According to ML-r²SCAN, Th5Fe2B6C in P63/mmc has a highest magnetic moment on any atom of 1.65 Bohr magnetons.
According to ML-r²SCAN+U, triclinic InNiF₆ in P1̄, triclinic has a highest magnetic moment on any atom of 1.08 Bohr magnetons.